Machine-learning estimates, not calculations

| crystal | space group | system | functional | remark | result |
|---|---|---|---|---|---|
| monoclinic HfO2 | - | F on O's site next to P on O's site | surrogate HSE06 | shallow levels aren't counted | position of the +6/+4 level above the VBM 1.73 eV |
| 4H-SiC | P63mc | Cl on C's site next to In on Si's site | ML-HSE06 | shallow levels aren't counted | thermodynamic +1/0 level above the valence band 2.52 eV |